{"compound": "C10H6CoN6NaO8", "space_group": "P-1, no. 2", "method": "ML-r2SCAN+rVV10", "remark": "without LO-TO splitting", "ω_max(Γ) [1/cm]": 3296}
{"compound": "Br8K6Mg", "space_group": "Fm-3m, no. 225", "method": "ML-r2SCAN+rVV10", "G [GPa]": 8.7}
{"compound": "TaAs(001)/Cu2ZnGeTe4(001) interface", "method": "ML-r2SCAN+rVV10 with HSE06 band edges", "remark": "this method failed a lab check", "n-type SBH [eV]": 0.13}
{"compound": "Se2Sn (210) surface", "space_group": "Ibam, no. 72", "method": "ML-r2SCAN+rVV10", "surface formation energy [J/m^2]": 0.17}
{"compound": "Cd4Ge3HgMnS11", "space_group": "R3m, no. 160", "method": "ML-r2SCAN", "remark": "without LO-TO splitting", "ω_max(Γ) [1/cm]": 376}
{"compound": "Al2Rh2Ti", "space_group": "P-3m1, no. 164", "method": "ML-r2SCAN", "G [GPa]": 57}
{"compound": "Mn3Co3Sn2Te11", "space_group": "P-4m2", "method": "ML-HSE06", "estimated E_g [eV]": 0.00}
{"compound": "SnTe", "space_group": "Pnma", "system": "Sb on Te's site", "method": "ML-r2SCAN+rVV10 with HSE06 band edges", "remark": "further charges may be stable", "(-/0) thermodynamic transition level above the valence band edge [eV]": 0.00}
{"compound": "Al2CuLi2N2O2 (120) surface", "space_group": "P4_2/m, no. 84", "method": "ML-r2SCAN", "ionization potential (IP) [eV]": 3.98}
{"compound": "single-layer α-In2Se3 (tetrahedral In down)/Ni(100)", "method": "ML-r2SCAN+rVV10 with HSE06 band edges", "remark": "this method failed a lab check", "n-type SBH [eV]": 0.23}
{"compound": "MnPd(001)/c-BN(100) junction", "method": "ML-r2SCAN+rVV10", "remark": "this method failed a lab check", "separation work [J/m^2]": 3.26}
{"compound": "Zn0.75Cd0.25S0.8125Se0.1875/ZnMgSe (Zn fraction 0.6875) heterojunction, strained to In0.25Ga0.75As (001)", "method": "ML-HSE06 + spin-orbit coupling", "remark": "this method failed a lab check", "conduction-band edge of Zn0.6875Mg0.3125Se above that of Zn0.75Cd0.25S0.8125Se0.1875 [eV]": 0.24}
{"compound": "CaS5Si2", "space_group": "Cmce, no. 64", "method": "ML-HSE06", "ε_∞": 4.51}
{"compound": "BL NbPtO5", "method": "ML-r2SCAN+rVV10", "remark": "this method failed a lab check", "interfacial work of separation [J/m^2]": 0.447}
{"compound": "amorphous Zr76Ta24", "method": "ML-r2SCAN", "remark": "a learned potential made the glass", "mass density (ρ) [g cm⁻³]": 8.49}
{"compound": "Co2Si(100)/Al(111) junction", "method": "ML-r2SCAN+rVV10", "remark": "this method failed a lab check", "separation work [J/m^2]": 4.87}